# Estimates from a network trained on simulations for known or invented materials (not simulated directly)

At the ML-r2SCAN+rVV10 level, a (110) slab of ordered AlSb$_{0.0625}$As$_{0.0625}$P$_{0.875}$ (F$\bar{4}$3m, No. 216) (from the bulk band edges) shows an ionization potential (IP) of 5.70 eV.
At the ML-DFT-HSE06 level, a (010) slab of Mg$_5$Ni$_2$Si$_8$O$_{22}$F$_2$ (C2/m, No. 12) (from the bulk band edges) shows an ionization potential (IP) of 7.99 eV.
At the ML-DFT-r2SCAN level, the (110) surface of SrBi2O4 (C2/c) (from the bulk band edges) shows an ionization potential (IP) of 5.07 eV.
According to ML-r2SCAN+rVV10, a (100) slab of AuCsSe$_3$ (C2/c, No. 15) (from the bulk band edges) has an ionization potential (IP) of 4.74 eV.
According to ML-DFT-r2SCAN, a (21$\bar{3}$1) slab of Sr$_8$BaAs$_6$ (R$\bar{3}$, No. 148) (from the bulk band edges) has an ionization potential (IP) of 3.01 eV.
At the ML-r2SCAN+rVV10 level, a (001) slab of NaF·2H$_2$O (P2$_1$/c, No. 14) (from the bulk band edges) shows an ionization potential (IP) of 7.21 eV.
At the ML-r2SCAN+U level, a (111) slab of Ca$_2$AsFeO$_6$ (C2/m, No. 12) (from the bulk band edges) shows an ionization potential (IP) of 6.46 eV.
At the ML-DFT-HSE06 level, a (010) slab of Sr$_2$Si$_5$N$_8$ (Pmn2$_1$, No. 31) (from the bulk band edges) shows an ionization potential (IP) of 4.64 eV.
According to ML-DFT-HSE06, a (111) slab of C$_{12}$H$_{12}$N$_2$O$_8$S (P$\bar{1}$, No. 2) (from the bulk band edges) has an ionization potential (IP) of 7.00 eV.
According to ML-r2SCAN+rVV10, a (112) slab of YbCaK$_2$Sb$_2$ (P$\bar{4}$m2, No. 115) (from the bulk band edges) has an ionization potential (IP) of 2.58 eV.
According to ML-r2SCAN+rVV10, the (10-1) surface of YLaTe3 (P21/m) (from the bulk band edges) has an ionization potential (IP) of 5.10 eV.
At the ML-DFT-r2SCAN level, a (213) slab of ZrSrO$_3$ (I4/mcm, No. 140) (from the bulk band edges) shows an ionization potential (IP) of 5.99 eV.
At the ML-DFT-HSE06 level, a (0001) slab of InCsO$_2$ (R$\bar{3}$m, No. 166) (from the bulk band edges) shows an ionization potential (IP) of 2.21 eV.
At the ML-DFT-HSE06 level, a (011) slab of LaFeZn$_2$S$_5$ (Pnma, No. 62) (from the bulk band edges) shows an ionization potential (IP) of 6.38 eV.
At the ML-DFT-r2SCAN level, the (100) surface of Ga2PbO4 (Ama2) (from the bulk band edges) shows an ionization potential (IP) of 7.06 eV.
At the ML-DFT-r2SCAN level, the (0001) surface of Cs2Zr(PO4)2 (P-3m1) (from the bulk band edges) shows an ionization potential (IP) of 5.38 eV.
At the ML-DFT-HSE06 level, a (01$\bar{1}$) slab of KC$_6$O$_3$NCu$_2$Cl$_2$ (P$\bar{1}$, No. 2) (from the bulk band edges) shows an ionization potential (IP) of 5.57 eV.
According to ML-DFT-r2SCAN, the (001) surface plane of K₂TiS₃ (P2₁/m, no. 11) (from the bulk band edges) has an ionization potential (IP) of 4.58 eV.
According to ML-DFT-HSE06, a (100) slab of GaCa$_3$As$_3$ (P2$_1$/c, No. 14) (from the bulk band edges) has an ionization potential (IP) of 3.72 eV.
According to ML-DFT-r2SCAN, a (001) slab of Ba$_3$O$_3$H$_2$Cl$_2$ (C2/m, No. 12) (from the bulk band edges) has an ionization potential (IP) of 5.63 eV.
At the ML-DFT-r2SCAN level, the (001) surface of Cu2ZrO4 (I41/amd) (from the bulk band edges) shows an ionization potential (IP) of 6.29 eV.
At the ML-r2SCAN+rVV10 level, a (101) slab of Cs$_2$PSe$_5$ (P$\bar{1}$, No. 2) (from the bulk band edges) shows an ionization potential (IP) of 4.64 eV.
According to ML-DFT-HSE06, a (100) slab of ordered ZnTe$_{0.8}$Se$_{0.2}$ (I$\bar{4}$, No. 82) (from the bulk band edges) has an ionization potential (IP) of 5.72 eV.
At the ML-DFT-HSE06 level, a (001) slab of C$_2$H$_5$RbCl$_3$O$_3$PS$_2$ (P$\bar{1}$, No. 2) (from the bulk band edges) shows an ionization potential (IP) of 6.75 eV.
At the ML-DFT-HSE06 level, a (100) slab of SnP$_2$N$_4$ (Cmm2, No. 35) (from the bulk band edges) shows an ionization potential (IP) of 6.16 eV.
According to ML-DFT-HSE06, the (001) surface of Pb2WO5 (C2/m) (from the bulk band edges) has an ionization potential (IP) of 7.45 eV.
At the ML-DFT-r2SCAN level, a (100) slab of Lu$_2$BaGe$_4$S$_6$ (Pbca, No. 61) (from the bulk band edges) shows an ionization potential (IP) of 4.77 eV.
According to ML-DFT-r2SCAN, a (01$\bar{1}$2) slab of InNdPO (R$\bar{3}$m, No. 166) (from the bulk band edges) (remark: 4f levels left out) has an ionization potential (IP) of 4.10 eV.
According to ML-DFT-r2SCAN, a (010) slab of Lu$_2$SeO$_6$ (P2/c, No. 13) (from the bulk band edges) has an ionization potential (IP) of 7.49 eV.
At the ML-r2SCAN+U level, a (111) slab of Fe$_9$ZnCa$_{14}$Br$_7$O$_{25}$ (C2/m, No. 12) (from the bulk band edges) shows an ionization potential (IP) of 4.97 eV.
According to ML-DFT-HSE06, the (10-3) surface of Y4Zr3O12 (P-1) (from the bulk band edges) has an ionization potential (IP) of 7.27 eV.
At the ML-DFT-HSE06 level, a (11$\bar{2}$0) slab of W$_6$TaKS$_{14}$ (P$\bar{6}$, No. 174) (from the bulk band edges) shows an ionization potential (IP) of 5.51 eV.